Read every value below as a machine-learned estimate of what the stated method would give, not as a calculation or measurement. Some random noise has been added.

In ML-predicted HSE06, the complex binding energy (neutral defects, > 0 is attractive) associated with the complex formed by Cd-site B and a N interstitial defect in zinc-blende CdTe (F-43m, no. 216) is 3.03 eV.
At the ML-predicted HSE06 level, the pairing energy (neutral pair from neutral constituents, energy cost of separating the pair) for O-site Sb paired with Cu at an interstitial site in rutile GeO2 is about 1.2 eV.
Evaluating the pairing energy for neutral pair from neutral constituents (energy released on pairing) for a S interstitial defect paired with a Sc-for-In substitution (Sᵢ–Sc_In) in bixbyite In₂O₃ with ML-predicted HSE06 gives 0.42 eV.
Modelling H on N's site next to S on N's site in h-BN (P63/mmc) with ML-predicted HSE06, one finds that the pairing energy for neutral defects (energy cost of separating the pair) is 5.72 eV.
When a rhenium–tin defect pair (Re_In–Sn_In) in cubic indium(III) oxide is treated with ML-predicted HSE06, the binding energy Eb (neutral pair from neutral constituents, energy released on pairing) is -0.6 eV.
The value we adopt for the ML-predicted HSE06 association energy (neutral pair from neutral constituents, positive if bound) of In incorporated on the Hf sublattice complexed with F incorporated on the O sublattice (In_Hf–F_O) in hafnium oxide (Pca2₁, orthorhombic) is about 5.1 eV.
The ML-predicted HSE06 number for the complex binding energy for neutral defects (positive if bound) of As on Al's site next to Si on N's site in wurtzite AlN (P63mc) is 5.0 eV.
ML-predicted HSE06 predicts the pair binding energy for neutral defects (energy released on pairing) for Bi on C's site next to interstitial Na in 4H-SiC (P63mc) to be about 0.1 eV.
The value we adopt for the ML-predicted HSE06 complex binding energy (neutral defects, isolated defects minus complex) of H incorporated on the O sublattice next to Hf at an interstitial site in zinc(II) oxide is about 0.9 eV.
Property: pair binding energy for neutral pair from neutral constituents (energy cost of separating the pair); system: a vacancy of Zn next to interstitial O in wurtzite ZnO (P63mc); ML-predicted HSE06 value: 1.1 eV.
